ML estimates for possibly hypothetical materials.

Formula	Space group	Theory	Remark	Predicted band gap [eV]
NdPb2S6Sb	P21/c	ML-HSE06	4f levels left out	1.6